At the ML-r²SCAN level, BaPd2PtGa4 (R-3m) shows a shear modulus of 32.3 GPa.
According to ML-r²SCAN, Y2O2(ThN2) (P63/mmc) has an electronic permittivity of 5.56.
At the ML-r²SCAN level, Ca$_{2}$SnN (Cmcm) shows a predicted band gap of 0.00 eV.
According to ML-r2SCAN+rVV10, the (011) facet of ordered InSb$_{0.5}$P$_{0.5}$ (Pnma) has an ionization potential of 4.91 eV.
At the ML-r2SCAN+rVV10 level, Tb$_{7}$Cu$_{3}$Te$_{12}$ (P1) shows a hole mass of 0.50 m_e.
According to ML-GGA-PBEsol, MnFe$_{2}$Co$_{3}$ (Cmmm) has a resistivity at 300 K of 4.62 μΩ cm.
According to ML-r2SCAN+rVV10, Zn(0001) on a litharge-type PbO(001) substrate (remark: this method failed a lab check) has a work of separation of 0.44 J/m².
According to ML-r2SCAN+rVV10, Cs$_{2}$PbI$_{3}$Cl (Immm) has an electron effective mass of 0.30 m_e.
At the ML-r2SCAN+rVV10 and PBEsol+U level, Y$_{6}$MnTe$_{10}$ (R$\bar{3}$m) shows an electronic permittivity of 9.4.
According to ML-r2SCAN+rVV10 with HSE06 band edges, Pnma Cs2S(001) on I4/mmm Ca4P2O(001) has a valence offset (film less substrate) of -1.11 eV.
At the ML-r2SCAN+rVV10 level, ZrTeSe (2L) (remark: this method failed a lab check) shows a work of separation of 0.295 J/m².
According to ML-r2SCAN with HSE06 band edges, W$_{\mathrm{i}}$ in Ba$_{3}$W$_{2}$O$_{9}$ (C2/c) (under the most favorable growth conditions for the defect) (remark: further charges may be stable) has a formation energy with Fermi level in mid gap of -0.33 eV.
At the ML-r2SCAN+rVV10 level, Pm-3m TlCl(110) on Fdd2 Au2O3(110) (remark: this method failed a lab check) shows a work of separation of 1.55 J/m².
At the ML-r2SCAN+rVV10 level, the (621) surface of Y2CuTe (Cmcm) shows a work function of 3.29 eV.
According to ML-r²SCAN, the (001) facet of Tb$_{2}$Hg$_{5}$Ge$_{2}$ (P4/mmm) has a surface energy of 0.53 J/m2.
At the ML-r2SCAN+rVV10 with HSE06 band edges level, Y(0001) on an orthorhombic perovskite-type LaScO$_{3}$(010) substrate shows an electron barrier of 1.60 eV.
According to ML-r2SCAN on a learned potential's paths, vacancy-mediated O self-diffusion in Ti$_{4}$MnO$_{9}$ (P321) (ion charge: 2, path: the easiest) has a migration barrier of 0.76 eV.
According to ML-HSE, BaMgFe$_{4}$O$_{8}$ (P6$_{3}$/mcm) has a formation energy of -2.07 eV/atom.
At the ML-DD-r2SCANH with spin-orbit coupling level, Rb$_{5}$Te$_{3}$ (I4/m) shows a predicted band gap of 2.01 eV.
At the ML-r2SCAN+rVV10 with HSE06 band edges level, Im-3m Mo(110) on P63/mmc BaNiO3(11-20) (remark: this method failed a lab check) shows an electron barrier of 0.42 eV.
At the ML-HSE level, Zn$_{\mathrm{Ba}}$ in Ba$_{2}$ZnS$_{3}$ (Pnma) (remark: further charges may be stable) shows a transition level above valence band (0/-1) of 2.60 eV.
According to an ML model of the study of adsorption in HSE06 (starting from r2SCAN's structures), the (110) facet of Pd$_{3}$Be$_{5}$ (Im$\bar{3}$m) has an adsorption energy of CO by HSE06 of -1.21 eV.
At the ML-r2SCAN+rVV10 level, Ni(001) on MoO2(010) (tugarinovite structure) (remark: this method failed a lab check) shows a work of separation of 2.27 J/m².
According to ML-r²SCAN, the (10$\bar{1}$0) facet of AgZn$_{3}$ (P6$_{3}$/mmc) has a work function of 4.37 eV.